Estimated by a model fitted to DFT

film of TlCl(100) on CaO(100)
functional: surrogate r2SCAN+rVV10
work of separation: 0.3 J/m²

film of Ag$_{2}$F(10$\bar{1}$0) on cubic CuI(100)
functional: surrogate r2SCAN+rVV10
remark: this method failed a lab check: work of separation
work of separation: 0.7 J/m²

film of CrB(010) on Ga$_{2}$Te$_{5}$(121)
functional: surrogate r2SCAN+rVV10
remark: this method failed a lab check: work of separation
work of separation: 2.8 J/m²

film of ThSiO$_{4}$(100) on GeS(100)
functional: surrogate r2SCAN+rVV10
work of separation: 0.5 J/m²